Approximate values from a learned model for real and hypothetical materials:

Task: estimate the ML-r2SCAN meta-GGA result for the ZrRuSi/GaN(000-1) interface.
Answer: interface energy 0.3 J/m²

Q: What does ML-r2SCAN meta-GGA give for the CoSi/CdSe(0001) interface?
A: The interface energy is 1.8 J/m².

Q: What does ML-r2SCAN meta-GGA give for the ZrRu2/InGaP2(001) interface?
A: The interface energy is -0.2 J/m².

Q: What does ML-r2SCAN meta-GGA give for the YIn3/H-terminated diamond(100) interface?
A: The interface energy is 0.9 J/m².

Task: estimate the ML-r2SCAN meta-GGA result for PdTe2 on CdZnTe2(001).
Answer: interface energy 0.6 J/m²

Task: estimate the ML-r2SCAN meta-GGA result for ScPd on AlGaN2(000-1).
Answer: interface energy 0.2 J/m²

Q: What does ML-r2SCAN meta-GGA give for PtAl2 on CdSe(000-1)?
A: The interface energy is 0.6 J/m².

Task: estimate the ML-r2SCAN meta-GGA result for the Ho/c-BN(110) interface.
Answer: interface energy 0.9 J/m²

Task: estimate the ML-r2SCAN meta-GGA result for Er2Pt on Si(111), with segregated Se.
Answer: interface energy -0.6 J/m²

Task: estimate the ML-r2SCAN meta-GGA result for the VB/AlP(001) interface.
Answer: interface energy 2.2 J/m²

Task: estimate the ML-r2SCAN meta-GGA result for the AuIn2/Si(100) interface, with segregated Zn.
Answer: interface energy 0.8 J/m²

Task: estimate the ML-r2SCAN meta-GGA result for the LaSi2/ZnO(0001) interface.
Answer: interface energy -3.9 J/m²

Task: estimate the ML-r2SCAN meta-GGA result for the La3In/GaP(100) interface.
Answer: interface energy -2.1 J/m²

Task: estimate the ML-r2SCAN meta-GGA result for the PdGa/InGaAs2(110) interface.
Answer: interface energy 0.9 J/m²

Task: estimate the ML-r2SCAN meta-GGA result for Ta2AlC on GaN(000-1).
Answer: interface energy -1.0 J/m²

Task: estimate the ML-r2SCAN meta-GGA result for Ta5As4 on ZnO(000-1).
Answer: interface energy -0.6 J/m²

Q: What does ML-r2SCAN meta-GGA give for the ScPt/ZnTe(110) interface?
A: The interface energy is 0.3 J/m².

Task: estimate the ML-r2SCAN meta-GGA result for the HfOs/InP(110) interface.
Answer: interface energy 0.7 J/m²

Task: estimate the ML-r2SCAN meta-GGA result for Ta2Co on 3C-SiC(001).
Answer: interface energy 1.8 J/m²

Q: What does ML-r2SCAN meta-GGA give for the ZrNi/O-terminated diamond(110) interface?
A: The interface energy is -3.7 J/m².

Q: What does ML-r2SCAN meta-GGA give for CaSi on BAs(001)?
A: The interface energy is -0.3 J/m².

Task: estimate the ML-r2SCAN meta-GGA result for PtGe on 6H-SiC(0001).
Answer: interface energy 1.2 J/m²

Q: What does ML-r2SCAN meta-GGA give for the Ti5Ge3/InGaP2(001) interface?
A: The interface energy is -0.1 J/m².

Task: estimate the ML-r2SCAN meta-GGA result for the TaNi2/GaP(110) interface.
Answer: interface energy 0.9 J/m²